Sc in the Al matrix (T = 650 K); ML-r²SCAN; free energy of segregation to grain boundaries -0.37 eV
As in the Pt matrix (T = 750 K); ML-r²SCAN; free energy of segregation to grain boundaries -0.68 eV
Bi in the Cu matrix (T = 750 K); ML-r²SCAN; free energy of segregation to grain boundaries -1.02 eV
Pd in the Mo matrix (T = 550 K); ML-r²SCAN; free energy of segregation to grain boundaries -1.18 eV
Zr in Al at 400 K; ML-r²SCAN; free energy of segregation to grain boundaries -0.47 eV
In in the Cu matrix (T = 500 K); ML-r²SCAN; free energy of segregation to grain boundaries -0.56 eV
Be in the Pt matrix (T = 750 K); ML-r²SCAN; free energy of segregation to grain boundaries -0.37 eV
Te in the Rh matrix (T = 600 K); ML-r²SCAN; free energy of segregation to grain boundaries -0.92 eV
Pb in the Ir matrix (T = 500 K); ML-r²SCAN; free energy of segregation to grain boundaries -1.32 eV
H in the Ti matrix (T = 600 K); ML-r²SCAN; free energy of segregation to grain boundaries 0.01 eV
Nb in Pt at 600 K; ML-r²SCAN; free energy of segregation to grain boundaries -0.07 eV
P in the Rh matrix (T = 650 K); ML-r²SCAN; free energy of segregation to grain boundaries -1.47 eV
Ca in the Ni matrix (T = 400 K); ML-r²SCAN; free energy of segregation to grain boundaries -1.65 eV
Sr in the Mo matrix (T = 600 K); ML-r²SCAN; free energy of segregation to grain boundaries -2.24 eV
Ga in the Ag matrix (T = 400 K); ML-r²SCAN; free energy of segregation to grain boundaries -0.18 eV
Zr in the Ru matrix (T = 750 K); ML-r²SCAN; free energy of segregation to grain boundaries -0.62 eV